Predictions of a model fitted to DFT

ML-DFT-r2SCAN gives RhGa4Al [I4/mcm] an estimated E_gap of 0.00 eV.

ML-DFT-r2SCAN predicts that AgZn3Al2 [C2/m] has a formation energy from the elements of 0.04 eV per atom.